Estimates for ideal, clean interfaces

We ran ML-r²SCAN+rVV10 on I4/mmm Sr2TiO4(001) covered by P212121 As2O5(100) and found that its work of interfacial separation is 1.38 J m-2.
We ran ML-r²SCAN+rVV10 on Fm-3m HoN(100) covered by P-3m1 CaMg2Sb2(0001) and found that its work of interfacial separation is 0.88 J m-2.
When I4/m Nb5Te4(110) covered by Pm-3m RuAl(100) is calculated with ML-r²SCAN+rVV10, the work of interfacial separation is 3.06 J m-2.
When Pm-3m ScPd3(100) on I41/amd Mg2NF(100) is calculated with ML-r²SCAN+rVV10 (remark: this method failed a lab check: work of separation), the work of interfacial separation is 1.73 J m-2.